Surrogate-model predictions

ML-estimated HSE06 run on InGaZnO4 (space group P2/m), Na on In's site next to interstitial H, an ordered alloy (remark: shallow levels aren't counted) finished: 0/-1 level, VBM-referenced = 0.59 eV
ML-predicted HSE06 run on bulk hexagonal BN, complex of a single S atom replacing N and P substituting for B at nearest-neighbour separation (remark: shallow levels aren't counted) finished: location of ε(0/-1) above the valence band edge = 3.79 eV
surrogate HSE06 run on diamond, complex of molybdenum substituting for carbon and an O_i interstitial (remark: shallow levels aren't counted) finished: -1/-2 level relative to the VBM = 5.1 eV
estimated HSE06 run on α-quartz SiO2, F_i-Fe_i complex (remark: shallow levels aren't counted) finished: transition level for +1/0 relative to the VBM = 2.81 eV
ML-HSE06 run on diamond cubic Si (space group Fd-3m), first-neighbour pair formed by the Cu_i defect and the Mn interstitial (remark: shallow levels aren't counted) finished: +1/0 level relative to the VBM = 0.7 eV
ML-estimated HSE06 run on monoclinic ZrO2, interstitial H atom and the W-on-Zr substitution side by side (remark: shallow levels aren't counted) finished: transition level above valence band (-1/-2) = 4.95 eV
ML-predicted HSE06 run on beta-SiC, As_C-P_Si pair (remark: shallow levels aren't counted) finished: ε(+2/+1) above the valence band maximum = 1.93 eV
ML-estimated HSE06 run on bixbyite In2O3 (space group Ia-3), S on O's site next to interstitial H (remark: shallow levels aren't counted) finished: +3/+1 charge-state transition energy above the VBM = 1.24 eV
ML-predicted HSE06 run on w-AlN, nearest-neighbor pair of substitutional Mn on the Al sublattice and As replacing a N atom (remark: shallow levels aren't counted) finished: thermodynamic charge transition level (+1/0) from the valence band = 1.65 eV
surrogate HSE06 run on bulk 2H-WS2, nearest-neighbour configuration of Si occupying one W site and Mo occupying one W site (remark: shallow levels aren't counted) finished: ε(-1/-2) − E_V = 0.79 eV
estimated HSE06 run on zinc-blende GaAs (space group F-43m), complex of one Ni atom in an interstitial position and Ca substituting for Ga at nearest-neighbour separation (remark: shallow levels aren't counted) finished: +1/0 level, VBM-referenced = 0.37 eV
ML-estimated HSE06 run on HfSiO4 (space group I41/amd), single In atom replacing Hf as a nearest neighbour of one Al atom in place of a host Si atom (remark: shallow levels aren't counted) finished: transition level above valence band (0/-1) = 0.8 eV
ML-predicted HSE06 run on wurtzite GaN (space group P63mc), S on N's site next to interstitial Be (remark: shallow levels aren't counted) finished: ε(+3/+1) referenced to the valence band edge = 2.82 eV
ML-predicted HSE06 run on HfZrO4 (space group Pc), Ag atom occupying a Zr site next to an extra, interstitial Be atom, an ordered alloy (remark: shallow levels aren't counted) finished: -1/-3 thermodynamic level (from VBM) = 5.02 eV
ML-predicted HSE06 run on α-Al2O3, first-neighbour pair formed by the Ga-on-Al substitution and B substituting for Al (remark: shallow levels aren't counted) finished: +1/0 thermodynamic level (from VBM) = 0.86 eV
ML-predicted HSE06 run on bulk 2H-MoS2, Al_Mo substitutional defect adjacent to one F atom in place of a host S atom (remark: shallow levels aren't counted) finished: ε(0/-1) referenced to the valence band edge = 0 eV
ML-estimated HSE06 run on wurtzite ZnO (space group P63mc), P on O's site next to interstitial H (remark: shallow levels aren't counted) finished: ε(+4/+2) above the valence band maximum = 0.05 eV
ML-estimated HSE06 run on ceria (CeO2) (space group Fm-3m), C on O's site next to Ga on Ce's site (remark: shallow levels aren't counted) finished: position of the +1/-1 level above the VBM = 2.8 eV
estimated HSE06 run on monoclinic HfO2 (space group P21/c), F_O-Li_Hf complex (remark: shallow levels aren't counted) finished: thermodynamic +2/+1 level above the valence band = 0.28 eV
ML-HSE06 run on hexagonal La2O3, Sr atom occupying a La site next to a F_i interstitial (remark: shallow levels aren't counted) finished: transition level above valence band (-1/-2) = 1.15 eV
surrogate HSE06 run on zinc-blende ZnS (space group F-43m), nearest-neighbour configuration of one C atom in place of a host S atom and the H_i defect (remark: shallow levels aren't counted) finished: transition level above valence band (0/-1) = 0.81 eV
estimated HSE06 run on cassiterite (SnO2), one Re atom in place of a host Sn atom next to interstitial Mn (remark: shallow levels aren't counted) finished: thermodynamic charge transition level (+3/+2) from the valence band = 1.68 eV
ML-HSE06 run on bromellite (BeO), B on Be's site next to Si on Be's site (remark: shallow levels aren't counted) finished: location of ε(-3/-4) above the valence band edge = 8.99 eV
surrogate HSE06 run on β-Ga2O3 (space group C2/m), La_Ga-Li_i complex (remark: shallow levels aren't counted) finished: ε(+2/+1) referenced to the valence band edge = 0.34 eV
estimated HSE06 run on zircon (ZrSiO4), nearest-neighbour configuration of Ca occupying one Si site and a single Ag atom replacing Si (remark: shallow levels aren't counted) finished: transition level above valence band (-1/-3) = 2.27 eV
ML-HSE06 run on 2H-WSe2 (space group P63/mmc), P atom occupying a Se site beside Ge replacing a W atom (remark: shallow levels aren't counted) finished: -2/-3 level, VBM-referenced = 1.32 eV
estimated HSE06 run on zinc-blende AlAs (space group F-43m), W on Al's site next to a vacancy of Al (remark: shallow levels aren't counted) finished: transition level above valence band (+1/0) = 0.45 eV
ML-predicted HSE06 run on rutile GeO2, one Cl atom in an interstitial position directly beside Si occupying one Ge site (remark: shallow levels aren't counted) finished: +2/+1 level relative to the VBM = 0.27 eV
ML-estimated HSE06 run on zinc-blende ZnTe, one Mn atom in an interstitial position in the first coordination shell of substitutional Ti on the Zn site (remark: shallow levels aren't counted) finished: E(+1/0) − E_VBM = 1.55 eV
ML-estimated HSE06 run on β-Si3N4 (space group P63/m), In on the Si sublattice with Li substituting for Si as its nearest neighbour (remark: shallow levels aren't counted) finished: ε(-1/-2) above the valence band maximum = 1.56 eV